compound  space group  functional  volume [Å³ per atom]
C₁₄H₁₀CuN₂O₁₁Ge  P-1  ML-r2SCAN+rVV10  9.96
Tl₃La₂CeS₆  C2/m  ML-r2SCAN+rVV10  28.7
Li2V6C3N9  R3  ML-r2SCAN  9.52
HfCo4MoO9  Cm  ML-r2SCAN+U  11.5
SiIr₃Ga₂  P6/mmm  ML-r2SCAN  15.5
V₃SiBN  P-3m1  ML-r2SCAN  10.4
K₂Be₆BiTe₈Pt₂  Pbcm  ML-r2SCAN+rVV10  25.4
Y2HS  P63mc  ML-r2SCAN+rVV10  19.5
TaAl5Ir3  R3m  ML-PBEsol  15.2
RbNbTeS  P6₃mc  ML-r2SCAN+rVV10  25.4
Sr₃SbAs  P2₁/c  ML-r2SCAN+rVV10  35.5
ZnInGa3Se6  I212121  ML-r2SCAN  25.5
HoNi4Tl  F-43m  ML-r2SCAN  14.3
Mg2InAlO5  C2/m  ML-HSE06  11.0
ZnCu2F6  Pnnm  ML-r2SCAN+U  12.2
ZrNpSe₂  Cmcm  ML-r2SCAN+rVV10  22.6